Estimated by a model fitted to DFT

compound; functional; separation work [J m-2]
C2/m Ta2Te3(20-1) on Fm-3m LaH2(111); ML-predicted r²SCAN+rVV10; 1.13
P6422 TaSi2(0001) on Fm-3m TbAs(100); ML-predicted r²SCAN+rVV10; 1.91